Machine-learning estimates, not calculations

AlN (P63mc), Cl migration by the vacancy mechanism, wurtzite, on N's site, paired with a vacancy of N, charge +1 by ML-estimated DFT (r2SCAN) -> migration barrier 5.09 eV
ZnGaInO4 (P2/m, #10), Si_Ga–Be_Ga complex, an ordered alloy by ML-estimated hybrid DFT (HSE06) -> binding energy (Be_Ga[0] + Si_Ga[+1] ⇌ (Be_Ga-Si_Ga)[+1], positive = bound) 0.19 eV
m-HfO2, Li_i–As_Hf complex by ML-predicted hybrid DFT (HSE06) -> binding energy (As_Hf[−1] + Li_i[+1] ⇌ (As_Hf-Li_i)[0], positive = bound) 0.71 eV
GaN, vanadium in an interstitial position neighboring copper in an interstitial position by ML-hybrid DFT (HSE06) (remark: shallow levels aren't counted) -> Ec − ε(+4/+3) 2.39 eV
InP, N_i–As_In complex by ML-predicted hybrid DFT (HSE06) (remark: shallow levels aren't counted) -> ε(+1/0) − Ev 1.1 eV
tetragonal ZrO2, iron interstitial migration, doubly positive by surrogate hybrid DFT (HSE06) -> migration barrier 2.2 eV
ZnO, Ge_Zn–Cu_Zn complex by surrogate hybrid DFT (HSE06) -> binding energy (Cu_Zn[0] + Ge_Zn[+1] ⇌ (Cu_Zn-Ge_Zn)[+1], positive = bound) 0.62 eV
cubic Y2O3 (Ia-3, #206), Ti_Y–Ge_Y complex by estimated hybrid DFT (HSE06) -> binding energy (Ge_Y[+1] + Ti_Y[+1] ⇌ (Ge_Y-Ti_Y)[+2], positive = bound) 0.33 eV
3C-SiC (F-43m, #216), N_i–As_Si complex by estimated hybrid DFT (HSE06) -> binding energy (neutral defects, positive = bound) 1.01 eV
Si2N2O (Cmc2_1, #36), Vac_Si–N_O complex by ML-estimated hybrid DFT (HSE06) -> binding energy (N_O[+1] + Vac_Si[+1] ⇌ (N_O-Vac_Si)[+2], positive = bound) 3.54 eV
beta-Ga2O3 (C2/m), vacancy of O next to interstitial N by surrogate hybrid DFT (HSE06) -> binding energy (Vac_O[0] + N_i[−1] ⇌ (Vac_O-N_i)[−1], positive = bound) 1.18 eV
bixbyite In2O3 (Ia-3, #206), Re_In–Ge_In complex by surrogate hybrid DFT (HSE06) (remark: shallow levels aren't counted) -> ε(+4/+3) − Ev 1.69 eV
α-Al2O3 (R-3c, #167), S_O–F_O complex by ML-predicted hybrid DFT (HSE06) -> binding energy (EF at midgap, positive = bound) 0.27 eV
HfSiO4 (I4_1/amd, #141), Si_i–In_Hf complex by ML-predicted hybrid DFT (HSE06) (remark: shallow levels aren't counted) -> ε(+1/−1) − Ev 5.17 eV
ZrHfO4 (Pc, #7), Co_i–N_O complex, an ordered alloy by estimated hybrid DFT (HSE06) (remark: shallow levels aren't counted) -> ε(+7/+6) − Ev 0.53 eV
C (Fd-3m), N on C's site next to interstitial Co by estimated hybrid DFT (HSE06) -> binding energy (N_C[0] + Co_i[+1] ⇌ (N_C-Co_i)[+1], positive = bound) 1.16 eV
zircon-type ZrSiO4, antimony interstitial migration, net charge +5 by ML-hybrid DFT (HSE06) -> migration barrier 1.96 eV
hexagonal La2O3 (P-3m1), vacancy of La next to interstitial Ni by ML-hybrid DFT (HSE06) (remark: shallow levels aren't counted) -> ε(−1/−2) − Ev 2.89 eV
Si, nickel interstitial migration, singly positive by ML-predicted DFT (r2SCAN) -> migration barrier 0.23 eV
alpha-quartz SiO2 (P3_221, #154), N_i–Vac_Si complex by ML-estimated hybrid DFT (HSE06) -> binding energy (Vac_Si[0] + N_i[+2] ⇌ (Vac_Si-N_i)[+2], positive = bound) 4.36 eV
Ge, Mn_i–Sn_Ge complex by surrogate hybrid DFT (HSE06) (remark: shallow levels aren't counted) -> ε(+2/+1) − Ev 0.22 eV
anatase TiO2, O_i–Vac_Ti complex by ML-hybrid DFT (HSE06) (remark: shallow levels aren't counted) -> ε(+2/+1) − Ev 1.27 eV
GaSb, calcium interstitial migration, doubly positive by estimated DFT (r2SCAN) -> migration barrier 1.27 eV
MgO, Co_i–B_Mg complex by ML-hybrid DFT (HSE06) -> binding energy (EF at the CBM, positive = bound) 2.7 eV
zinc-blende SiGe, H_i–C_i complex, an ordered alloy by ML-hybrid DFT (HSE06) -> binding energy (C_i[0] + H_i[−1] ⇌ (C_i-H_i)[−1], positive = bound) 1.63 eV